Estimated by a model fitted to DFT

crystal & functional & remark & result \\
\hline
LuS(100) [Fm-3m]/Pd4S(110) [P-421c] stack & ML-r2SCAN+rVV10 & - & work per unit area to separate the interface into two free surfaces 3.21 J/m² \\
film of NiAl(110) on ZrO2(001) (baddeleyite type) & ML-r2SCAN+rVV10 & this method failed a lab check: a work of adhesion's change between two substrates & reversible work per unit area to separate the interface into two free surfaces 1.26 J/m² \\